Estimates, from a fitted model

# ML-estimated characteristic Debye temperature [K]; ML-estimated bulk modulus [GPa]; ML-estimated Young modulus [GPa]
Ge1 Ir1 La1 | 207 120 77
Ba2HfS2O2 | 297 90 109
Rb2CuO2 | 217 36 39.5
Ge1 Rh1 Ta1 | 352 220 247
Eu1 Se2 Ta1 (P-6m2, hexagonal) | 212 70 88
Ce1 Sn2 (P6/mmm, hexagonal) | 214 59 84
As1 Hf1 O1 Sr1 | 269 90 125
Al3 Gd1 | 358 73 115
Mg2 O4 Pb1 | 440 140 165
Bi6 Er4 Rh7 | 201 120 109
GdNi0.76Co2.24 | 272 120 116
Be3P2 | 751 100 178
Ag1 Eu4 Lu1 | 129 20 28.5
Ca1 Ce2 Cu3 | 185 44 43.4
Mo5O3 | 427 270 259
V0.412Nb0.618S2 | 307 56 78
B5 Ca2 H2 I1 O10 | 456 71 91
B1 F8 Li1 N2 | 237 11 16.6
Ta2V3.7Ge0.3 (P63/mmc, hexagonal) | 344 200 184
Al1 Nb1 Pd2 | 216 170 119
Ge1 Ni7 | 429 190 216
Br2 Cd4 N2 O4 Te1 | 195 45 43.6
Al4 Ir1 Si2 Yb1 | 377 110 154
NaFeP | 377 56 93